Q: What does ML-r²SCAN give for a neutral O vacancy in Nb2SiO6 (space group P42/mnm)?
A: The change of the net moment by a vacancy is 0.020 μB.

Task: estimate the ML-r²SCAN result for a neutral S monovacancy in tetragonal S5 Si2 Sr1 (space group I-42d).
Answer: change of the net moment by a vacancy 0.001 μB

Q: What does ML-r2SCAN+U give for a neutral O monovacancy in orthorhombic B2 Mg1 Ni2 O6 (space group Pnnm)?
A: The change of the net moment by a vacancy is 0.000 μB.

Task: estimate the ML-r²SCAN result for a neutral Ag vacancy in Ag2HgSnS4 (space group Pc).
Answer: change of the net moment by a vacancy -0.002 μB

Task: estimate the ML-r2SCAN+rVV10 result for a neutral S monovacancy in monoclinic As1 S6 Y3 (space group P2_1/m).
Answer: change of the net moment by a vacancy -0.003 μB

Q: What does ML-r2SCAN+U give for a neutral O vacancy in AcYCuTiO6 (space group Pma2)?
A: The change of the net moment by a vacancy is 0.019 μB.

Task: estimate the ML-r²SCAN result for a neutral C monovacancy in orthorhombic C1 Hf1 Ti3 (space group Pmn2_1).
Answer: change of the net moment by a vacancy 0.002 μB

Q: What does ML-r2SCAN+rVV10 give for a neutral Ag vacancy in Ag2In2SeS3 (space group C2)?
A: The change of the net moment by a vacancy is -0.001 μB.

Q: What does ML-r²SCAN give for a neutral Sc monovacancy in orthorhombic Co2 Sc1 Si1 (space group Amm2)?
A: The change of the net moment by a vacancy is 0.439 μB.

Task: estimate the ML-r2SCAN+rVV10 result for a neutral Se monovacancy in trigonal As1 La1 Se1 Zn1 (space group P3m1).
Answer: change of the net moment by a vacancy 0.004 μB

Task: estimate the ML-r2SCAN+rVV10 result for a neutral Ag monovacancy in triclinic Ag1 Ga3 Sb2 Se2 (space group P-1).
Answer: change of the net moment by a vacancy 0.000 μB

Q: What does ML-r²SCAN give for a neutral Au monovacancy in tetragonal Au20 Ca2 Cu3 Ni1 Ti4 (space group I4_122)?
A: The change of the net moment by a vacancy is 0.002 μB.

Q: What does ML-r²SCAN give for a neutral Co monovacancy in tetragonal Co3 Ga2 Sn1 (space group P4/nmm)?
A: The change of the net moment by a vacancy is 0.360 μB.

Q: What does ML-r²SCAN give for a neutral O monovacancy in orthorhombic Co1 Ge1 O3 (space group Pbca)?
A: The change of the net moment by a vacancy is 0.003 μB.

Task: estimate the ML-GGA-PBEsol result for a neutral O vacancy in NaP7Sc4Nb4O24 (space group P-43m).
Answer: change of the net moment by a vacancy 0.004 μB

Task: estimate the ML-r²SCAN result for a neutral In monovacancy in hexagonal In1 Mo2 N1 (space group P6_3/mmc).
Answer: change of the net moment by a vacancy -0.001 μB

Q: What does ML-r²SCAN give for a neutral O monovacancy in monoclinic Eu1 Ga4 O7 (space group C2/c)?
A: The change of the net moment by a vacancy is -0.026 μB.

Q: What does ML-r2SCAN+rVV10 give for a neutral Se monovacancy in orthorhombic Al5 P3 Se3 (space group Pmm2)?
A: The change of the net moment by a vacancy is 0.003 μB.

Task: estimate the ML-r²SCAN result for a neutral S monovacancy in monoclinic Li1 Na1 S4 Sb2 (space group C2).
Answer: change of the net moment by a vacancy -0.001 μB

Task: estimate the ML-r²SCAN result for a neutral Zr vacancy in Zr3Ti19PtN14 (space group Cmmm).
Answer: change of the net moment by a vacancy 0.003 μB

Task: estimate the ML-r²SCAN result for a neutral Pd monovacancy in tetragonal Bi1 Pd2 Sc5 (space group I4/mcm).
Answer: change of the net moment by a vacancy 0.009 μB

Task: estimate the ML-r2SCAN+rVV10 result for a neutral O monovacancy in monoclinic Ge1 O2 (space group C2/m).
Answer: change of the net moment by a vacancy -0.005 μB

Q: What does ML-r²SCAN give for a neutral Al monovacancy in orthorhombic Al2 Ga1 Ni5 (space group Cmmm)?
A: The change of the net moment by a vacancy is 0.098 μB.

Q: What does ML-GGA-PBEsol give for a neutral Pd monovacancy in tetragonal Al1 Pd2 Zn1 (space group I4/mmm)?
A: The change of the net moment by a vacancy is -0.002 μB.